# Learned estimates of DFT results for real and hypothetical materials (not simulated directly)

According to ML-r²SCAN+rVV10, FrNa2NbTe2S2 (P1) has an electron effective mass m* of 1.5 m_0.